crystal  space group  functional  IP [eV]
monoclinic Be1 P1 Sb1 Zn1(001) slab  P21/c, no. 14  ML-r²SCAN  4.69